Rough figures, taken from calculations and perturbed at random

Task: estimate the approximate HSE06 hybrid DFT result for N on O's site next to a vacancy of Al in alpha-Al2O3 (R-3c) (remark: N_O–v_Al(-4) may not be converged; N_O–v_Al can rearrange into a lower defect; v_Al can rearrange into a lower defect).
Answer: binding energy (positive if they attract) (N_O(-1) + v_Al(-3) → N_O–v_Al(-4)) -1.29 eV